Estimates, from a fitted model

Columns: ML-estimated highest zone-centre phonon frequency [cm⁻¹]; ML-estimated shear modulus [gigapascals]; ML-estimated linear thermal expansion coefficient [10⁻⁶/K]; ML-estimated volume per atom [Å³]
RbBC: 1250 58 11.9 15.71
DyCuO3: 655 67 9.6 11.79
Ag2TeS4: 404 9.8 17.4 23.3
RbAgC2N2: 2209 6.3 24.9 24.9
Pr2MnO4: 573 59 10.8 14.03
P-62m ZnFeAs: 268 42.1 17.1 14.70
Ba9HfCa4Ir3N13: 749 31.8 13.6 20.2
Y2SrNiReO7: 747 73 9.8 12.36
monoclinic KO2S (C2/c, no. 15): 977 11.2 30.9 18.09
Ho0.5Tm0.5AsO4: 909 59 5.3 12.92
Ba3ZrMoO8: 822 54 10.4 15.44
As2S2Se: 358 12.8 24.7 24.3
CoLaN2: 753 66 10.0 13.72
Lu0.2Y0.8H2: 1230 56 14.2 11.50
InP0.69Sb0.31: 312 29.4 5.0 27.8
monoclinic NbSN (P21/c, no. 14): 667 91 7.3 13.96
CsKOsBr6: 248 5.3 34.0 33.4
EuI3: 144 8.4 25.1 39.8
KNbGe3O9: 988 34.6 6.1 15.11
Mg2As1.7Sb0.3O7: 1024 50 6.2 12.05
Ca3Mn3Ge3Ir2C2: 623 51 12.6 16.68
Dy2NiSnO6: 695 79 9.2 11.95
Pd3As2S8: 482 11.4 14.7 22.2
CsSeZrN: 691 23.4 14.9 25.5
Cs2In2Co3Se7: 267 12.0 18.4 28.5
Ca0.97Eu0.03Co1.84As2: 281 44.2 15.8 16.61
ZnAg4As2: 194 20.5 20.5 18.29
AlPtW: 357 95 8.4 14.80
GeSe0.04Te0.96: 151 20.4 15.0 27.1
P212121 RbSmTiSe4: 312 13.6 20.0 29.3
Mn0.35Fe0.65CO3: 1453 42.5 11.5 10.12
Pd0.92Pt0.08O2: 660 72 6.7 10.78